- hexagonal ZnMoS2 (P-6m2): ML-HSE06 hybrid DFT predicted band gap 0.12 eV
- orthorhombic Mg2NbN3 (Fddd): ML-r2SCAN meta-GGA electronic permittivity by r2SCAN 7.86
- Mn solute in Pd at 700 K: ML-r2SCAN meta-GGA free energy of segregation to grain boundaries -0.01 eV
- triclinic Ta2FeCuF15 (P-1): ML-r2SCAN+U+rVV10 and HSE06 static dielectric constant 6.6
- orthorhombic Zr2N2Te (Immm): ML-r2SCAN meta-GGA mean electron effective mass 0.49 electron masses
- amorphous SiO2/HfO2 with a mixed-oxide dipole layer (50% Al, 50% Zr, 10.9×10¹⁴ cations/cm²): ML-r2SCAN meta-GGA (remark: a learned potential made the glass; this method failed a lab check; the HfO2 is largely crystalline) threshold shift 0.038 V
- trigonal InGeTe3 (P-31m), I_Te center: ML-HSE06 hybrid DFT (remark: further charges may be stable) transition level above valence band (+1/0) 0.99 eV
- orthorhombic PbCrO(ScO3) (Pnma): ML-r2SCAN+U hole mass 2.94 m_e